Crystal  Space group  Functional  Result
SrAgAuSn$_{2}$ intermetallic  I-4m2, #119  ML-r2SCAN  ρ$_{0λ}$ along the best axis 14 ×10⁻¹⁶ Ω m²
titanium indium oxide (Ti$_{3}$InO)  Pm-3m, #221  ML-r2SCAN  longitudinal acoustic velocity 6.2 km s⁻¹